Estimates, from a fitted model

Columns: ML-estimated θ_D [K]; ML-estimated formation enthalpy per atom [eV per atom]; ML-estimated thermal conductivity κ [W m⁻¹ K⁻¹]
AsCl5: 149 -0.59 1.33
PdZn13: 317 -0.16 62
GdCo2P2: 409 -1.02 18.5
Ge9S2: 279 -0.12 3.89
Al3CdLi3Mg3Se10: 256 -1.28 1.61
ZrRhGe: 360 -1.00 10.1
CuLuP2: 303 -0.90 23.1
AlCoCu2: 449 -0.21 58
DyTlCu4: 274 -0.24 1.88
O2PbTa: 221 -2.05 19.4
Pt5Sn: 217 -0.27 16.7
InAgW2SeS5: 212 -0.59 2.20
Ge3Pd5Sm: 256 -0.73 9.9
B4O: 1298 -0.89 70
Mg0.8Ge0.2: 371 -0.18 20.9
Mn2.261Ir0.399Co5Si2: 450 -0.41 21.4
AlSi2Ta: 444 -0.33 22.9
BaFe3: 215 0.15 6.5
Fe2Lu2RhSb2: 245 -0.69 6.6
As3CaNi5 (space group Cmcm, orthorhombic): 350 -0.54 11.6
B2Ca2FO6Yb: 503 -3.41 3.75
La3Ni1.87Pt0.02Sn7: 250 -0.70 15.4
As3Si4: 374 -0.11 8.8
Nb0.8Co0.6Rh0.4Sb: 332 -0.44 4.04
Mn2.6068Pt0.0532Rh5B2 (space group P4/mbm, tetragonal): 356 -0.42 14.5
Sr2CuTe0.38W0.62O6: 384 -2.38 2.16
As6Mg4Pt7: 216 -0.60 7.9
FePd0.4Ni1.6Te2: 201 -0.24 9.0
CuRuSb2: 258 -0.21 11.7
TiB1.6745Te0.2955: 755 -0.94 35.9
LiFeAs0.75Sb0.25: 296 -0.46 4.09
EuPPd: 243 -1.21 8.2